About these data: all values are estimated by a machine-learned model of the named method and are neither calculated nor measured. Some random noise has been added.

Turning to Mo on Sn's site next to interstitial vanadium in rutile SnO2 (P42/mnm), the surrogate hybrid DFT (HSE06) pairing energy (positive = bound) for neutral pair from neutral constituents amounts to 2.8 eV.
Going by surrogate r2SCAN+rVV10, the relaxed separation work for an interface holding titanium at 1/3 monolayer coverage between Mo (110) and ScPO4 (100) (zircon type) (remark: this method failed a lab check: a work of adhesion's change between two substrates) should be 1.26 J/m2.
For a layer of Ir (001) on a substrate of Pd2Si (10-11) (Fe2P type) with a sheet density of 1.3e15 oxygen atoms per cm² sandwiched between them (remark: this method has passed no lab check, and failed one on pairs that react), the surrogate r2SCAN+rVV10 impurity-modified work of separation is about 2.5 J/m2.
Note on an overlayer of Pd (111) on HfO2 (101) (tetragonal zirconia structure) with 13.4 atoms of sulfur per square nanometre at the buried interface (remark: not checked against measurements): interfacial work of separation with surrogate DFT (r2SCAN) is about 0.2 J/m2.
As for Te on O's site next to interstitial vanadium in alpha-quartz GeO2 (P3121), the binding energy (positive if they attract) (between neutral defects) with surrogate hybrid DFT (HSE06) comes out at -0.51 eV.
The surrogate DFT (r2SCAN) functional places the relaxed separation work (lower of the values for leaving the impurity on the film or on the substrate) for a film of Au (001) on ScB2 (10-11) (aluminium diboride type) with 2.9e14 atoms/cm² of oxygen at the interface (remark: not checked against measurements) at 1.3 J/m2.
Going by surrogate hybrid DFT (HSE06), the pair binding energy for neutral pair from neutral constituents (isolated defects minus complex) for a nearest-neighbor Agᵢ–Ni_N pair in Si₂N₂O (disilicon dinitride oxide) (Cmc2₁, No. 36) should be about 3.4 eV.
Entry for the complex formed by a manganese substitutional on germanium and a ruthenium substitutional on silicon in zinc-blende Si<sub>0.5</sub>Ge<sub>0.5</sub> (ordered arrangement of the alloy atoms): surrogate hybrid DFT (HSE06) binding energy (positive if they attract) (between neutral defects) = 1.3 eV.
When the C-Br pair (C_O–Br_O) in HfSiO4 (I4_1/amd) is treated with surrogate hybrid DFT (HSE06), the binding energy for neutral pair from neutral constituents (> 0 is attractive) is 4.0 eV.
Note that the surrogate DFT (r2SCAN) interfacial work of separation (both surfaces relaxed, impurity retained by the one that binds it more strongly) for CuZn (110) on Mg-ended KMgF3 (001) (cubic perovskite type) with boron at 0.19 monolayer coverage trapped beneath the film (remark: not checked against measurements) is 0.21 J/m2.
We report the surrogate DFT (r2SCAN) relaxed film-substrate work of separation for Co (0001)/CeO2 (111) (fluorite type) with a sheet density of 7.9e14 chlorine atoms per cm² between film and substrate (remark: not checked against measurements) as 0.3 J/m2.
The surrogate DFT (r2SCAN) number for the interfacial dopant segregation energy of LaC2 on Si (001) with phosphorus on a host lattice site at the interface (remark: an idealized interface) is -1.6 eV.
Entry for a vacant site bordered by one Se in substitutional positions in diamond-cubic germanium after capturing an extra molybdenum atom between lattice sites: surrogate hybrid DFT (HSE06) interstitial binding energy (relative to the existing neutral cluster and a distant neutral interstitial, positive if bound) = 3.1 eV.
Note on a Nb$_{i}$-Ag$_{i}$ pair in rutile titanium dioxide: pair binding energy (positive = bound) for neutral pair from neutral constituents with surrogate hybrid DFT (HSE06) is about -0.28 eV.
Based on surrogate DFT (r2SCAN), the dopant segregation energy (best interface site relative to the semiconductor interior, negative if the interface is preferred) for the Ru_i defect at the interface of Y on Si (110) (remark: an idealized interface) is estimated at -3.2 eV.
Modelling interstitial platinum where TiNi2Ga (relaxed from COD 1522461) meets Si (111) (remark: an idealized interface) with surrogate DFT (r2SCAN), one finds that the segregation energy (final minus initial energy as the dopant leaves the semiconductor interior for the best interface site) is -0.94 eV.
Applied to an overlayer of In (101) on N-ended TaN (0001) (tungsten carbide structure) with a sheet density of 1.0e15 chlorine atoms per cm² at the buried interface (remark: not checked against measurements), surrogate DFT (r2SCAN) gives the work of separation (relaxed, with the impurity staying on whichever surface gives the lower energy) as 0.04 J/m2.
Surrogate DFT (r2SCAN) | La2SiO5 (-101) (X1 oxyorthosilicate type) coated with Re (0001), with a sheet density of 2.8e14 sulfur atoms per cm² at the boundary (remark: not checked against measurements) | relaxed work of separation | 0.5 J/m2
